Estimates from a network trained on simulations for possibly hypothetical materials

[ML-DFT (r2SCAN)] Al2O3–crystalline Ir3TiN4 interface (remark: a learned potential made the glass; this method failed a lab check): eWF = 4.89 eV
[ML-DFT (r2SCAN)] Al5TaN6 (C2/m): intrinsic resistivity at 300 K = 42.8 micro-ohm cm
[ML-DFT (r2SCAN)] Ni3Co9N4O2 (P2/m): estimated VBM–CBM gap = 0.00 eV
[ML-DFT (PBEsol)] Ag4Ba4Na2K2Po3Te9 (Pmm2): G = 15.5 GPa
[ML-r2SCAN+rVV10] melt-quenched amorphous Pb0.52Bi0.48O1.24 (remark: a learned potential made the glass): formation energy per atom = -1.23 eV atom⁻¹
[ML-r2SCAN+rVV10] Pd3S(001) on a CaSnF6(01-12) substrate (remark: this method failed a lab check): separation work = 0.48 J m-2
[ML-r2SCAN+rVV10 with HSE06 band edges] Ti5Si3(10-10) deposited on hexagonal MoS2(0001) (remark: this method failed a lab check): n-type barrier height = 0.60 eV
[ML-RPBE] PbCu2Pu2 (201) surface (P4/mbm): DFT (RPBE) adsorption energy for H* = -0.49 eV
[ML-DFT (r2SCAN)] Al4Pt4Ba (310) surface (I4/m): E_surf = 1.17 J m-2
[ML-hybrid DFT (HSE06)] Bi2NiMgPS7 (11-2) surface (P-1), from the bulk band edges: ionization potential (IP) = 6.17 eV
[ML-DFT (r2SCAN)] Na4AlH12Pt2Rh (C2): average electron effective mass = 0.48 m0
[ML-RPBE] Cr3KS3 (010) surface (Fmmm): DFT (RPBE) adsorption energy for S* = 0.22 eV
[ML-r2SCAN+rVV10] N-terminated Ta2N(−12−11) (ε-Fe2N structure) covered by Pd(001) (remark: this method failed a lab check): ideal work of separation (W_sep) = 4.04 J m-2
[ML-r2SCAN+rVV10] Nb4AlC3(0001) on a ferroelectric orthorhombic ZrO2(210) substrate (remark: this method failed a lab check): separation work = 1.96 J m-2
[ML-r2SCAN with HSE06's shift] amorphous Ta31In14Se55 (remark: a learned potential made the glass; this method failed a lab check): estimated Tauc-plot optical bandgap = 1.83 eV
[ML-DFT (r2SCAN)] K-doped Ir at 500 K: GB segregation free energy = -2.13 eV
[ML-r2SCAN+rVV10 with HSE06 band edges] Sn2CdCaAs4 (I-4), vacancy on the As sublattice (V_As), in the growth that favours it most (remark: further charges may be stable): defect formation energy with EF halfway between the VBM and CBM = 1.55 eV
[ML-DFT (r2SCAN)] ErRh3Si2 (C2/m): Drude plasma frequency = 2.61 eV
[ML-DFT (r2SCAN)] Cr2Ga6Cu3Si2Mo2W (C2): estimated VBM–CBM gap = 0.00 eV
[ML-DFT (r2SCAN)] Cr7Y9Se21O3 (10-11) surface (P6_3/m), from the bulk band edges: ionization potential (IP) = 5.33 eV
[ML-r2SCAN with HSE06 band edges] Hg3BeS4 (P-43m), S-on-Be antisite defect (S_Be) (remark: further charges may be stable): ε(0/−) − Ev = 1.27 eV
[ML-DFT (r2SCAN)] BaWZnAl2 (C2): G = 32.7 GPa
[ML-DFT (r2SCAN)] SnRe5In6 (Immm): G = 54 GPa
[ML-r2SCAN with HSE06 band edges] CdZnTe2(110) contacted by WB (remark: this method failed a lab check): n-type barrier height = 0.43 eV